# Learned estimates of DFT results for possibly hypothetical materials (not simulated directly)

Calculations on oxygen replacing sulfur in ZrS3 (space group #63) (in the growth that favours it most) with ML-r²SCAN+rVV10 with HSE06 band edges (remark: further charges may be stable) yield a defect formation energy with EF halfway between the VBM and CBM of 1.2 eV. Calculations on the (10-1) surface of MgPtAl3 (space group P21/m) with ML-RPBE yield a ΔE_CO* (RPBE) of -0.5 eV. With ML-r²SCAN with HSE06's shift, we obtain for B2O3-TiO2 glass (49.3 mol% B2O3, balance TiO2) (remark: a learned potential made the glass; this method failed a lab check) a predicted Tauc optical gap of 4.5 eV. With ML-r²SCAN+rVV10, we obtain for the (0001) surface of Al2Se3 (space group #166) an ionization potential (IP) of 6.4 eV. With ML-r²SCAN+U, we obtain for In7Cu16SbO32 (space group #5) a modulus of elasticity in shear of 66 GPa. Calculations on RaI2·6H2O (space group #150) with ML-r²SCAN+rVV10 yield a mh* of 1.9 m_e. Calculations on monoclinic ScNbO4 (010) covered by orthorhombic Pt3Ge2 (100) with ML-r²SCAN+rVV10 with HSE06 band edges (remark: this method failed a lab check) yield a Schottky barrier to the conduction band of 1.4 eV. Calculations on monolayer ZrSe2 on TiC(100) with ML-r²SCAN+rVV10 with HSE06 band edges (remark: this method failed a lab check) yield a Schottky barrier to the conduction band of 0.3 eV. Calculations on PdIn4As3 (space group #38) with ML-r²SCAN+rVV10 (remark: without LO-TO splitting) yield a highest-frequency Γ mode without LO–TO splitting of 198 cm-1. Calculations on P63/mcm Hf5Ge3(10-10) on Fm-3m KCl(100), fit 2 with ML-r²SCAN+rVV10 with HSE06 band edges (remark: this method failed a lab check) yield a Schottky barrier to the conduction band of 0.7 eV. Calculations on the (001) surface of Au5Ru3 (space group #12) with ML-r²SCAN yield a workfunction of 5.0 eV. Calculations on the CaSnO3/NaSbO3 interface, strained to LaGaO3 (001) with an ML model of a dielectric-dependent hybrid with spin–orbit coupling (remark: this method failed a lab check) yield a conduction band offset Ec(NaSbO3) − Ec(CaSnO3) of -1.9 eV. With ML-r²SCAN+rVV10, we obtain for the tetragonal Cu2WS4 (001)/cubic SrTiO3 (100) interface (remark: this method failed a lab check) a work of separation W_sep of 0.5 J m⁻². With ML-r²SCAN, we obtain for NiTiY2O6 (space group #14) a static dielectric constant of 23. With ML-r²SCAN, we obtain for the (20-1) surface of Co2Ti2Ge2N (space group #12) a specific surface energy of 1.5 J m⁻². With ML-HSE06 with spin–orbit coupling, we obtain for the GaSb0.4375As0.5625/In0.125Al0.6875Ga0.1875As0.6875Sb0.3125 interface, strained to InP (001) (remark: this method failed a lab check) a valence band offset Ev(GaAs0.5625Sb0.4375) − Ev(In0.125Al0.6875Ga0.1875As0.6875Sb0.3125) of 0.4 eV. With ML-r²SCAN with HSE06 band edges, we obtain for magnesium replacing arsenic in TiGaAsO6 (space group #150) (remark: further charges may be stable) a (0/+) thermodynamic transition level above the valence band edge of 0.6 eV. Calculations on magnesium replacing copper in CuBS2 (space group #122) with ML-HSE (remark: further charges may be stable) yield a (0/+) thermodynamic transition level above the valence band edge of 2.7 eV. Calculations on monoclinic Zn3Mo2O9 (001) covered by rock-salt NdTe (100) with ML-r²SCAN+rVV10 with HSE06 band edges (remark: this method failed a lab check; 4f levels left out) yield a Schottky barrier to the conduction band of 0.7 eV. Calculations on CaNaAs (space group #97) with ML-HSE yield a predicted bandgap of 1.8 eV. With ML-r²SCAN+rVV10, we obtain for V2ScAgTe4 (space group #160) (at 300 K) a phonon thermal conductivity of the isotopically pure crystal of 1.2 W m⁻¹ K⁻¹. Calculations on a neutral oxygen vacancy in Ba3Si2O7 (space group #167) (O-rich) with ML-r²SCAN yield an E_form of 5.8 eV. With ML-r²SCAN+rVV10, we obtain for Co (0001) in contact with Ti-terminated tetragonal perovskite-structured PbTiO3 (100) (remark: this method failed a lab check) a work of separation W_sep of 1.6 J m⁻². With ML-r²SCAN+rVV10, we obtain for the cubic Si (111)/palmierite-type Sr3V2O8 (0001) interface, lattice match 2 (remark: this method failed a lab check) a work of separation W_sep of 0.6 J m⁻². With ML-r²SCAN, we obtain for HoNaSe2 (space group #166) a static dielectric constant of 13. With ML-r²SCAN, we obtain for LaMg2ScSn2 (space group P4/nmm) a plasma frequency ωp of 2.5 eV. Calculations on Sc2O3-doped SiO2 glass (19.8 mol% Sc2O3) with an ML model of a learned potential yield a density ρ of 2.6 g/cm^3. With ML-r²SCAN+rVV10, we obtain for Pd5Te4 (space group #164) a predicted bandgap of 0.0 eV. With ML-r²SCAN with HSE06 band edges, we obtain for TaTe2/diamond (111) (remark: this method failed a lab check) a Schottky barrier to the conduction band of 3.8 eV. Calculations on the MgS/Si0.21875Ge0.65625Sn0.125 interface, strained to GaAs (110) with ML-HSE06 with spin–orbit coupling (remark: this method failed a lab check) yield a valence band offset Ev(MgS) − Ev(Si0.21875Ge0.65625Sn0.125) of -2.5 eV. With ML-r²SCAN, we obtain for NaLiBe2As2 (space group P4/nmm) a modulus of elasticity in shear of 35 GPa. With ML-r²SCAN+rVV10, we obtain for the cubic SrPd2 (111)/trigonal SnS2 (0001) interface (remark: this method failed a lab check) a work of separation W_sep of 1.8 J m⁻².